crystal, symmetry, case, functional, result
Rb6SbIrO6, Cm, temp. 300 K, ML-r²SCAN+U, isotopically pure lattice thermal conductivity 0.80 W/(m K)
strontium palladium platinum oxide (SrPdPt2O6), Cmmm, temp. 300 K, ML-r2SCAN, isotopically pure lattice thermal conductivity 42 W/(m K)
barium strontium lead telluride (Ba2SrPbTe4), P21/c, temp. 300 K, ML-r²SCAN+rVV10, isotopically pure lattice thermal conductivity 1.48 W/(m K)
diniobium pentoxide, Cmcm, temp. 300 K, ML-r2SCAN, isotopically pure lattice thermal conductivity 6.6 W/(m K)
Ba2ScFeI2O12, P312, temp. 300 K, ML-r2SCAN, isotopically pure lattice thermal conductivity 3.9 W/(m K)
BiCuNiS3, P212121, at 300 K, ML-r2SCAN, isotopically pure lattice thermal conductivity 2.24 W/(m K)
InGa4SiSe3S6, P21, -, ML-r²SCAN+rVV10, mean lattice thermal conductivity with one isotope of each element at 300 K by the Boltzmann equation in r2SCAN 2.22 W/(m K)
rubidium neodymium sulfide (RbNdS2), R-3m, temp. 300 K, ML-r²SCAN+rVV10, isotopically pure lattice thermal conductivity 3.9 W/(m K)